## Zn2SeS in R3m, neutral vacant selenium site, Se-rich
ML-hybrid DFT (HSE06) results
formation energy: 3.6 eV

## PbTiO3/PbSnO3 heterostructure (substrate: SrHfO3(001))
an ML model of a dielectric-dependent hybrid with spin–orbit coupling results
remark: this method failed a lab check
VBM of PbTiO3 relative to PbSnO3: 0.6 eV

## Cu(100) (Fm-3m)/BaMoO4(101) (I41/a) stack
ML-r²SCAN+rVV10 with HSE06 band edges results
remark: this method failed a lab check
Schottky barrier Φ_n: 1.4 eV

## zirconium monogermanide in I41/amd, (101) surface plane
ML-DFT (r2SCAN) results
γ_surf: 1.5 J/m^2

## NbPt2 on Si(110), with segregated Bi
ML-DFT (r2SCAN) results
interfacial energy γ: 0.3 J/m^2

## amorphous SiO2/HfO2 gate stack with 75% V–25% Ce oxide dipole layer
ML-DFT (r2SCAN) results
remark: a learned potential made the glass; this method failed a lab check; the HfO2 is largely crystalline
change in threshold voltage: -0.36 V

## CaGe–CdZnTe2(001) interface
ML-r²SCAN with HSE06 band edges results
remark: this method failed a lab check
Schottky barrier Φ_n: 0.1 eV

## GaYTeO6 in P-31c
ML-DFT (r2SCAN) results
low-frequency dielectric constant: 12

## Al2Dy3 in P42/mnm, (101) surface plane
ML-DFT (r2SCAN) results
γ_surf: 1.2 J/m^2

## Sr2TeSe4 in P-1
ML-r²SCAN+rVV10 results
estimated band gap E_g: 0.9 eV

## Zn3Gd3Sb4 in I-43d
ML-DFT (r2SCAN) results
estimated band gap E_g: 0.0 eV

## CdF2(111) (Fm-3m)/Ca4P2O(001) (I4/mmm) junction, coincidence cell 2
ML-r²SCAN+rVV10 with HSE06 band edges results
VBM of CdF2 relative to Ca4P2O: -4.6 eV